compound	symmetry	functional	bulk modulus −V(∂P/∂V) [GPa]
Cu1 In1 Mg1 Ti1	P4mm	ML-r²SCAN	79